Output of a DFT surrogate for materials that may not exist (not simulated directly)

compound  symmetry  case  method  result
Zn5Sb2As3P5O30  P-1  temperature: 300  ML-r²SCAN  mean lattice thermal conductivity with one isotope of each element at 300 K by the Boltzmann equation in r2SCAN 2.09 W/(m K)
AlSiAsS  P3m1  at 300 K  ML-r2SCAN+rVV10  isotopically pure lattice thermal conductivity 37 W/(m K)
NaCu2AsS4  Ama2  temperature: 300  ML-r²SCAN  mean lattice thermal conductivity with one isotope of each element at 300 K by the Boltzmann equation in r2SCAN 0.83 W/(m K)
Mg8BeZn3Se12  Imm2  temperature: 300  ML-r²SCAN  mean lattice thermal conductivity with one isotope of each element at 300 K by the Boltzmann equation in r2SCAN 11.7 W/(m K)
YBiF6  Fm-3m  at 300 K  ML-r²SCAN  isotopically pure lattice thermal conductivity 1.82 W/(m K)
Al3ZnIn2SiP7  C2/c  temperature: 300  ML-r2SCAN+rVV10  mean lattice thermal conductivity with one isotope of each element at 300 K by the Boltzmann equation in r2SCAN 19.0 W/(m K)
ordered Mg0.5Zn0.5Te0.5S0.5  Fmm2  at 300 K  ML-r2SCAN+rVV10  isotopically pure lattice thermal conductivity 9.3 W/(m K)
LiMg6GaO8  Fm-3m  at 300 K  ML-r²SCAN  isotopically pure lattice thermal conductivity 16.4 W/(m K)
Ti2NbO6  C2  at 300 K  ML-r2SCAN+U  isotopically pure lattice thermal conductivity 5.8 W/(m K)
ordered InTe0.5Se0.5  Cm  at 300 K  ML-r2SCAN+rVV10  isotopically pure lattice thermal conductivity 3.6 W/(m K)
BaCa4CdSb4  R-3  at 300 K  ML-r2SCAN+rVV10  isotopically pure lattice thermal conductivity 1.40 W/(m K)
Ca2MoF8  C2/m  at 300 K  ML-r2SCAN+U  isotopically pure lattice thermal conductivity 3.06 W/(m K)
BaCaLaAlSe5  Fmmm  temperature: 300  ML-r²SCAN  mean lattice thermal conductivity with one isotope of each element at 300 K by the Boltzmann equation in r2SCAN 0.82 W/(m K)
KNaLiAs  R3m  -  ML-r2SCAN+rVV10  mean lattice thermal conductivity with one isotope of each element at 300 K by the Boltzmann equation in r2SCAN 1.82 W/(m K)
PdSeS4  C2/c  -  ML-r²SCAN  mean lattice thermal conductivity with one isotope of each element at 300 K by the Boltzmann equation in r2SCAN 2.86 W/(m K)
NaTbS2  Fd-3m  -  ML-r2SCAN+rVV10  mean lattice thermal conductivity with one isotope of each element at 300 K by the Boltzmann equation in r2SCAN 4.0 W/(m K)
TiSnO4  P2_1/c  -  ML-r²SCAN  mean lattice thermal conductivity with one isotope of each element at 300 K by the Boltzmann equation in r2SCAN 8.2 W/(m K)
Ca2Mg4PdO8  Pca2_1  at 300 K  ML-r²SCAN  isotopically pure lattice thermal conductivity 6.5 W/(m K)
Ba2Mg6ZnO9  Immm  at 300 K  ML-r²SCAN  isotopically pure lattice thermal conductivity 6.0 W/(m K)
Ac3ThSe7  Imm2  at 300 K  ML-r2SCAN+rVV10  isotopically pure lattice thermal conductivity 1.66 W/(m K)
Na3Y3NpS8  R-3m  -  ML-r²SCAN  mean lattice thermal conductivity with one isotope of each element at 300 K by the Boltzmann equation in r2SCAN 2.68 W/(m K)
LaTaRh2Sb2  Pmn21  temperature: 300  ML-r²SCAN  mean lattice thermal conductivity with one isotope of each element at 300 K by the Boltzmann equation in r2SCAN 4.8 W/(m K)
Ba15Mg7Ag2Sn7Se37  P1  at 300 K  ML-r2SCAN+rVV10  isotopically pure lattice thermal conductivity 0.43 W/(m K)
H4C2N3O4F9  Cm  temperature: 300  ML-r2SCAN+rVV10  mean lattice thermal conductivity with one isotope of each element at 300 K by the Boltzmann equation in r2SCAN 0.97 W/(m K)